A fitted model's guesses for known or invented materials:

When yttrium palladium silicide (Y2PdSi2) (C2/m) is calculated with ML-r²SCAN, the interband ε2 (5 eV) is 8.9.
When BiP3O9 (P61) is calculated with ML-r²SCAN, the formation energy with spin-orbit coupling is -2.12 eV/atom.
We ran ML-r2SCAN + SOC on PbBi2Te4 (R-3m) and found that its conduction spin splitting coefficient α is 0.0000 eV Å.
When CoTe2O5 (Pnma) is calculated with ML-r2SCAN+U and HSE06, the electronic polarisability is 15.0 Å³ per formula unit.
When ZnAl4As4S (P1) is calculated with ML-r²SCAN, the vibrational free energy (50 K) is 42.9 meV/atom.
We ran ML-r²SCAN on calcium tantalum sulfide (CaTa6S12) (Imm2) and found that its volume is 20.9 Å³/atom.
When C10H9AuBrNS (P-1) is calculated with ML-r2SCAN+rVV10 shifted to the HSE06 gap, the onset of direct absorption at 10 per μm is 3.92 eV.
When Mo1 Rh2 Sc1 Te1 (Fd-3m) is calculated with ML-r2SCAN+rVV10, the net magnetic moment is 0.141 μB/atom.